# Output of a DFT surrogate (not calculations)

We ran ML-DFT (r2SCAN) on Mg16Co2AgAu3 in I4/m and found that its intraband plasma frequency is 3.87 eV.

We ran ML-DFT (r2SCAN) on Rh₃Ga in Imm2, orthorhombic and found that its intraband plasma frequency is 4.65 eV.

When Y₁₀In₃Ga₅Si₂ in P4/mmm, tetragonal is calculated with ML-DFT (r2SCAN), the intraband plasma frequency is 2.76 eV.

When Ti₃InRu₄ in Pmmm, orthorhombic is calculated with ML-DFT (r2SCAN), the intraband plasma frequency is 4.05 eV.

We ran ML-DFT (r2SCAN) on YNiCu in P6̄m2, hexagonal and found that its intraband plasma frequency is 4.79 eV.

We ran ML-DFT (r2SCAN) on Ca₃LaAl₈ in R3m, rhombohedral and found that its intraband plasma frequency is 4.32 eV.

When Mn₂Al₅Zn₅Ni₃Pd₃Au₂ in P4mm, tetragonal is calculated with ML-DFT (r2SCAN), the intraband plasma frequency is 5.46 eV.

When La₅AgZn₄ in Pnma, orthorhombic is calculated with ML-DFT (r2SCAN), the intraband plasma frequency is 2.69 eV.